Predictions of a model fitted to DFT for known or invented materials:

Formula & Symmetry & Case & Theory & Remark & Result \\
\hline
SnO2 (100) on a MoO3 (100) substrate, fit 2 & - & - & ML-r²SCAN+rVV10 with HSE06 band edges & - & valence offset (film less substrate) 0.87 eV \\
S-Ge-Si-Te-Sb glass (26 at.% Ge, 17 at.% Si, 13 at.% Te and 10 at.% Sb, balance S) & - & - & ML-r²SCAN+D3 & a learned potential made the glass & formation energy -0.21 eV/atom \\
BiMg2O2(VO4) & P2_1, monoclinic & - & ML-r²SCAN+rVV10, without spin-orbit coupling, averaged at 300 K, over all directions & - & mean hole mass 5.4 mₑ \\
Si4Mo7WO4 & P4/mmm, tetragonal & - & ML-r²SCAN & - & bulk modulus 239 GPa \\
aluminum lanthanum germanium oxide glass (La/(Al+La+Ge) = 0.38, Ge/(Al+La+Ge) = 0.2) & - & - & ML-r²SCAN+rVV10 & a learned potential made the glass & density 4.79 g/cm³ \\
Pr2Ti2O7 (praseodymium titanate) & Fd-3m, cubic & - & ML-HSE06 & 4f levels left out & predicted band gap 4.53 eV \\
amorphous Zr97Si3 oxynitride with 19% N & - & - & ML-r²SCAN+rVV10 & a learned potential made the glass & formation energy -3.23 eV/atom \\
As2SeTe2 & P21/c & (110) surface, from the bulk band edges & ML-r²SCAN+rVV10 & - & ionization potential 5.05 eV \\
RhSiS & Pbca & - & ML-r²SCAN+rVV10 & - & bulk modulus 162 GPa \\
interface of InGaAs (In fraction 0.0625) with In0.9375Al0.0625As0.5P0.5 (substrate: ZnSe(001)) & - & - & ML-HSE06 + SOC & this method failed a lab check & hole barrier from the first layer into the second 0.01 eV \\
Ti(0001) on Ta2O5(100) (B-type pentoxide structure) & - & - & ML-r²SCAN+rVV10 with HSE06 band edges & - & electron barrier 0.77 eV \\
Rb2MgBr4 & Pbam, orthorhombic & - & ML-r²SCAN & - & static permittivity 7.2 \\
PtBe5 & F-43m, cubic & - & ML-r²SCAN & - & plasma frequency 2.62 eV \\
NaGaTe2 & R-3m, rhombohedral & neutral missing Te atom, under tellurium-rich conditions & ML-r²SCAN & - & defect formation energy 1.04 eV \\
titanium niobium lutetium oxide glass (Nb/(Ti+Nb+Lu) = 0.28, Lu/(Ti+Nb+Lu) = 0.15) & - & - & ML-r²SCAN & a learned potential made the glass & static dielectric constant 25.7 \\
CsCuP2S6 & I4/mcm, tetragonal & - & ML-r²SCAN & - & hole mass 4.2 m_e \\